{"formula": "a-As-Se-S-Ge (39 at.% Se, 8 at.% S and 5 at.% Ge, balance As)", "xc": "ML-r2SCAN+D3", "remark": "a learned potential made the glass", "predicted gap without tail states [eV]": 1.65}
{"formula": "HfVMo", "sg": "Imma", "case": "(110) surface", "xc": "ML-DFT-r2SCAN", "work function [eV]": 3.68}
{"formula": "a-Al20.2P16.6O46.1N17.1", "xc": "ML-r2SCAN with HSE06's shift", "remark": "a learned potential made the glass; this method failed a lab check", "predicted Tauc gap [eV]": 5.65}
{"formula": "TiCsSeS2", "sg": "P-1, No. 2", "xc": "ML-r2SCAN+rVV10", "mean lattice thermal conductivity with one isotope of each element at 300 K by the Boltzmann equation in r2SCAN [W/(m K)]": 1.02}
{"formula": "RhPdCoGa2Na", "sg": "P42/mmc, No. 131", "xc": "ML-DFT-r2SCAN", "bulk modulus [GPa]": 91}
{"formula": "Y7AsO7", "sg": "R-3m", "xc": "ML-DFT-r2SCAN", "bulk modulus [GPa]": 130}
{"formula": "cubic HfO2(110)/monoclinic Cu2GeSe3(010) junction", "xc": "ML-r2SCAN+rVV10", "remark": "this method failed a lab check", "work of separation [J/m²]": 1.28}
{"formula": "RbBaInP2 (rubidium barium indium phosphide)", "sg": "C2/m, No. 12", "case": "(20-1)-oriented surface, from the bulk band edges", "xc": "ML-DFT-HSE06", "ionization energy [eV]": 2.92}
{"formula": "In0.5Ga0.5As0.875P0.125/Al0.75Ga0.25As0.4375Sb0.5625 on GaAs(110)", "xc": "ML-HSE06 + spin-orbit coupling", "remark": "this method failed a lab check", "electron barrier from the first layer into the second [eV]": 0.23}
{"formula": "CoSi2(111)/monolayer BiOI contact", "xc": "ML-r2SCAN+rVV10", "unrelaxed work of separation [J/m²]": 0.28}
{"formula": "Li4AlZn12Ga", "sg": "I41md", "case": "(102) surface", "xc": "ML-DFT-r2SCAN", "work function [eV]": 3.91}
{"formula": "TiPt3 on Si(110), with segregated Sb", "xc": "ML-r2SCAN with HSE06 band edges", "remark": "this method failed a lab check", "electron barrier [eV]": 0.47}
{"formula": "Sr2Zn3O5 (strontium zinc oxide)", "sg": "Immm, No. 71", "xc": "ML-DFT-HSE06", "electronic permittivity": 3.93}
{"formula": "Ga15Sn3Pb2Se20 (gallium tin lead selenide)", "sg": "Cc, No. 9", "xc": "ML-r2SCAN+rVV10", "plasma frequency [eV]": 1.13}
{"formula": "largely disordered Nb3Al on amorphous ZrO2 with 4.5 O/nm² between them", "xc": "ML-DFT-r2SCAN", "remark": "a learned potential made the glass; this method failed a lab check", "effective work function [eV]": 3.84}
{"formula": "CaZnTi2N4 (calcium zinc titanium nitride)", "sg": "Pc, No. 7", "xc": "ML-DFT-r2SCAN", "energy of formation [eV/atom]": -1.31}
{"formula": "MgMoO4 (magnesium molybdenum oxide)", "sg": "Cmcm, No. 63", "xc": "ML-DFT-r2SCAN", "energy of formation [eV/atom]": -2.46}
{"formula": "AuCu contact to Si(001), with B segregation", "xc": "ML-r2SCAN with HSE06 band edges", "remark": "this method failed a lab check", "electron barrier [eV]": 0.73}
{"formula": "C8H8N2O4", "sg": "P-1, No. 2", "xc": "ML-r2SCAN+rVV10", "predicted band gap [eV]": 2.70}
{"formula": "K2Ge4O9", "sg": "P-1, No. 2", "xc": "ML-DFT-r2SCAN", "mean electron mass [m_e]": 0.44}
{"formula": "Ba0.5Sr0.5HfO3/La0.5Bi0.5In0.5Y0.5O3 heterostructure grown on PbHf0.25Sn0.75O3(001)", "xc": "an ML model of a dielectric-dependent hybrid + spin-orbit coupling", "remark": "this method failed a lab check", "hole barrier from the first layer into the second [eV]": -1.18}
{"formula": "Pa2Ce3K6Br26Cl", "sg": "P21/m, No. 11", "xc": "ML-DFT-HSE06", "predicted band gap [eV]": 1.90}
{"formula": "Mo-Bi compound Mo2Bi3", "sg": "C2/m, No. 12", "case": "(20-1)-oriented surface", "xc": "ML-r2SCAN+rVV10", "work function [eV]": 4.16}
{"formula": "MnBaSi2S6", "sg": "C2/c, No. 15", "case": "substitutional H on the S site (H_S)", "xc": "ML-DFT-HSE06", "remark": "further charges may be stable", "transition level above valence band (+1/0) [eV]": 1.67}